Surrogate-model predictions

[ML-estimated r2SCAN+rVV10] P63/mmc Zr(10-11) on P-3m1 MgBr2(0001) (remark: this method failed a lab check: work of separation): W_sep = 0.49 J/m2
[ML-estimated r2SCAN+rVV10] HoS(100) [Fm-3m] on a CuRhO2(01-12) [R-3m] substrate (remark: this method failed a lab check: work of separation): W_sep = 2.41 J/m2
[ML-estimated r2SCAN+rVV10] Fm-3m HoS(100) on Fm-3m Mg2Si(111) (remark: this method failed a lab check: work of separation): W_sep = 0.96 J/m2
[ML-estimated r2SCAN+rVV10] Pd(100) [Fm-3m] on a TaNi2(110) [I4/mmm] substrate: W_sep = 4.75 J/m2
[ML-estimated r2SCAN+rVV10] I4/mcm V5Si3(101) on Pnnm CuSe2(010): W_sep = 3.06 J/m2
[ML-estimated r2SCAN+rVV10] Mo2N(101) [I41/amd] on a TaN(100) [Fm-3m] substrate: W_sep = 4.03 J/m2
[ML-estimated r2SCAN+rVV10] Ta5Ge3(110) [I4/mcm] on a MoSi2(101) [I4/mmm] substrate: W_sep = 3.97 J/m2
[ML-estimated r2SCAN+rVV10] Fm-3m VH2(111) on F-43m BeTe(111)A (remark: this method failed a lab check: work of separation): W_sep = 0.85 J/m2
[ML-estimated r2SCAN+rVV10] AgAlTe2(110) [I-42d] on an ErNiSb(110) [F-43m] substrate: W_sep = 1.42 J/m2
[ML-estimated r2SCAN+rVV10] V2GaC(0001) [P63/mmc] on a Sr(10-11) [P63/mmc] substrate: W_sep = 2.03 J/m2
[ML-estimated r2SCAN+rVV10] CuAl2(101) [I4/mcm] on a BaTiF6(11-20) [R-3m] substrate (remark: this method failed a lab check: work of separation): W_sep = 0.42 J/m2
[ML-estimated r2SCAN+rVV10] NiS(02-21) [R3m] on a Sn2S3(001) [Pnma] substrate (remark: this method failed a lab check: work of separation): W_sep = 0.52 J/m2
[ML-estimated r2SCAN+rVV10] Tl2PtCl6(110) [Fm-3m] on an AlAs(110) [F-43m] substrate: W_sep = 0.45 J/m2
[ML-estimated r2SCAN+rVV10] ScB2(0001) [P6/mmm] on a NaF(100) [Fm-3m] substrate (remark: this method failed a lab check: work of separation): W_sep = 0.42 J/m2
[ML-estimated r2SCAN+rVV10] KNdTe2(0001) [R-3m] on an As2SO6(001) [P21212] substrate: W_sep = 0.58 J/m2
[ML-estimated r2SCAN+rVV10] VB(101) (CrB type)/Rh(001) interface (remark: this method has passed no lab check, and failed one on pairs that react): W_sep = 5.16 J/m2
[ML-estimated r2SCAN+rVV10] ScN(001) (rock salt type)/Mo(110) interface (remark: this method failed its lab check): W_sep = 2.19 J/m2
[ML-estimated r2SCAN+rVV10] MgAg(100) [Pm-3m] on a BaSnO3(100) [Pm-3m] substrate (remark: this method failed a lab check: work of separation): W_sep = 2.49 J/m2
[ML-estimated r2SCAN+rVV10] LaScO3(010) (orthorhombic perovskite type)/Li(110) interface (remark: this method failed a lab check: a work of adhesion's change between two substrates): W_sep = 1.91 J/m2
[ML-estimated r2SCAN+rVV10] TiAl-terminated Ti3AlC(111) (antiperovskite type)/Ca(001) interface (remark: this method has passed no lab check, and failed one on pairs that react): W_sep = 1.81 J/m2
[ML-estimated r2SCAN+rVV10] LaSF(101) [P4/nmm] on a SrHfO3(010) [Pnma] substrate: W_sep = 1.32 J/m2
[ML-estimated r2SCAN+rVV10] VSi-terminated V3Si(001) (A15 type)/Cu3Au(111) interface (remark: this method has passed no lab check, and failed one on pairs that react): W_sep = 3.51 J/m2
[ML-estimated r2SCAN+rVV10] IrGe(011) [Pnma] on a LaSeF(0001) [P63/mmc] substrate (remark: this method failed a lab check: work of separation): W_sep = 0.83 J/m2
[ML-estimated r2SCAN+rVV10] PtGe2(010) [Pnnm] on a Cu3TaSe4(100) [P-43m] substrate (remark: this method failed a lab check: work of separation): W_sep = 0.76 J/m2
[ML-estimated r2SCAN+rVV10] Bi2O2Se(101) [I4/mmm] on a NdPO4(010) [P21/c] substrate: W_sep = 0.48 J/m2
[ML-estimated r2SCAN+rVV10] ZrNi3(10-11) [P63/mmc] on a VRh3(100) [Pm-3m] substrate: W_sep = 5.41 J/m2
[ML-estimated r2SCAN+rVV10] VRh3(111) [Pm-3m] on a Ni(100) [Fm-3m] substrate: W_sep = 4.6 J/m2
[ML-estimated r2SCAN+rVV10] NbSe3(001) [P21/m] on an Au(110) [Fm-3m] substrate: W_sep = 1.11 J/m2
[ML-estimated r2SCAN+rVV10] Cmce Ga(001) on R-3m RbLaS2(0001) (remark: this method failed a lab check: work of separation): W_sep = 0.29 J/m2
[ML-estimated r2SCAN+rVV10] C2/m CuAl(10-1) on P6/mmm AlB2(0001): W_sep = 2.45 J/m2
[ML-estimated r2SCAN+rVV10] Ti-terminated Ti2SC(0001) (211 MAX type)/Mo(110) interface (remark: this method has passed no lab check, and failed one on pairs that react): W_sep = 4.63 J/m2
[ML-estimated r2SCAN+rVV10] Ga(010) on Ti-ended TiB2(0001) (aluminium diboride structure) (remark: this method has passed no lab check, and failed one on pairs that react): W_sep = 4.01 J/m2